Machine-learning estimates for possibly hypothetical materials

formula	symmetry	case	theory	remark	ionisation energy [eV]
Tl2CaPaTe4 (100)	P2/m	from the bulk band edges	ML-r²SCAN+rVV10	-	3.63
NaAlI4 (sodium tetraiodoaluminate)	Pnma	(110) surface, from the bulk band edges	ML-r²SCAN+rVV10	-	6.72
YCoW2O8 (001)	P2	from the bulk band edges	ML-HSE06 hybrid DFT	-	5.52
SrTm2O4 (001)	Pnma	from the bulk band edges	ML-r2SCAN meta-GGA	4f levels left out	5.60
CaAlCrO4 (110)	Imma	from the bulk band edges	ML-HSE06 hybrid DFT	-	5.37
alpha-dibismuth trimolybdenum dodecaoxide (010)	-	from the bulk band edges	ML-r2SCAN meta-GGA	-	7.68
BeGa2S4 (110)	I-42m	from the bulk band edges	ML-r2SCAN meta-GGA	-	6.92
Ra2CaIn2O6	I4/mmm	(001) surface, from the bulk band edges	ML-r2SCAN meta-GGA	-	4.01
Sr7HgTe7 (102)	P4/nmm	from the bulk band edges	ML-HSE06 hybrid DFT	-	4.34
Gd2BaO4	Cmce	(111) surface, from the bulk band edges	ML-r2SCAN meta-GGA	-	4.36
AgMgAsO4 (112)	I-4	from the bulk band edges	ML-r2SCAN meta-GGA	-	7.08
Zn2As2S5(SeS3)2 (001)	P2_1/m	from the bulk band edges	ML-HSE06 hybrid DFT	-	6.16
AsP7	Pbcm	(100) surface, from the bulk band edges	ML-HSE06 hybrid DFT	-	5.57
ZnBON (100)	Pca2_1	from the bulk band edges	ML-HSE06 hybrid DFT	-	6.49
AcMgAgP2 (11-20)	P3m1	from the bulk band edges	ML-r²SCAN+rVV10	-	4.06
C6H12BNO6	C2221	(010) surface, from the bulk band edges	ML-r2SCAN meta-GGA	-	6.46
HfO2 (hafnium oxide)	Pbca	(001) surface, from the bulk band edges	ML-HSE06 hybrid DFT	-	9.04
MgGe2Se5	P-1	(011) surface, from the bulk band edges	ML-HSE06 hybrid DFT	-	6.25
BaCdV2O7 (101)	Pnma	from the bulk band edges	ML-HSE06 hybrid DFT	-	7.98
Sr3Zn3(TeO6)(AsO4)2 (10-10)	P321	from the bulk band edges	ML-r2SCAN meta-GGA	-	6.56
IrN3O9 (001)	P-1	from the bulk band edges	ML-r2SCAN meta-GGA	-	7.01
Ba4Ti2In2O11 (1-10)	P1	from the bulk band edges	ML-r2SCAN meta-GGA	-	5.01
PAsSe3 (102)	Pnma	from the bulk band edges	ML-r²SCAN+rVV10	-	5.21
Sr2CaMoO6 (110)	Fm-3m	from the bulk band edges	ML-r2SCAN meta-GGA	-	5.86
AlAg2Hg2SbS6 (010)	P-1	from the bulk band edges	ML-HSE06 hybrid DFT	-	6.27
InHfSbS5	P-421m	(101) surface, from the bulk band edges	ML-HSE06 hybrid DFT	-	6.01
CuCrSe2 (copper chromium diselenide)	R3m	(11-20) surface, from the bulk band edges	ML-HSE06 hybrid DFT	-	5.50
KAcCr2O8 (0001)	P-3m1	from the bulk band edges	ML-r2SCAN meta-GGA	-	6.45
GaF3 (gallium fluoride)	P4/mbm	(310) surface, from the bulk band edges	ML-HSE06 hybrid DFT	-	12.06
Ca8Mg4Zn2NiH6O18 (1-20)	P-1	from the bulk band edges	ML-HSE06 hybrid DFT	-	5.21
Zn2RhO2N (100)	Cmc2_1	from the bulk band edges	ML-r2SCAN meta-GGA	-	5.08
SrAsO3 (001)	P-1	from the bulk band edges	ML-r²SCAN+U	-	6.21